Approximate values from a learned model for possibly hypothetical materials (not calculations)

Calculations on interstitial H in TmCu3I6 [P-31m] with an ML model of the study of a defect (r2SCAN+rVV10, against HSE06's band edges) (remark: further charges may be stable) yield a defect formation energy (DFE) with EF at the center of the band gap, under defect-favoring growth conditions of 1.3 eV. With ML-r2SCAN with HSE06 band edges, we obtain for Pm on Zn's site in ZnSnO3 [R3c] (in the growth that favours it most) (remark: further charges may be stable) a defect formation energy with EF halfway between the VBM and CBM of -0.4 eV.